Compound & Space group & System & Functional & Remark & Result \\
\hline
La$_{2}$BeS$_{4}$ & Fd$\bar{3}$m & beryllium antisite on the lanthanum site, growth conditions most conducive to defect formation & ML-r²SCAN with HSE06 band edges & further charges may be stable & E$_{form}$ at the VBM (q = +1) 1.5 eV \\
Sn$_{6}$H$_{16}$C$_{9}$N$_{2}$O & C2/m & - & ML-r²SCAN + spin-orbit coupling & - & VB spin splitting 0.0 meV \\
Na2Se2 & P-62m & - & ML-r²SCAN+rVV10 & - & predicted hydrostatic deformation potential of the lowest direct gap (dE/d ln V) -0.1 eV \\
CuF & Pmm2 & - & ML-r²SCAN+U shifted to the HSE06 gap & - & optical anisotropy Δn (589 nm) 0.5 \\
Mg6AuSn2 & Immm & - & ML-r²SCAN & - & ratio of bulk to shear moduli (K/G) 2.5 \\
Pb$_{2}$MgO$_{3}$ & Cccm & - & ML-r²SCAN+U & - & Young's modulus E 42 GPa \\
YbBPO$_{5}$ & P3$_{2}$21 & T/K = 300 & ML-r²SCAN+U & - & lattice thermal conductivity along the c axis 2.9 W m-1 K-1 \\
Ir$_{2}$MoNb & P4/mmm & - & ML-r²SCAN & - & Debye temperature Θ$_{D}$ based on the mean phonon frequency ⟨ω⟩ 290 K \\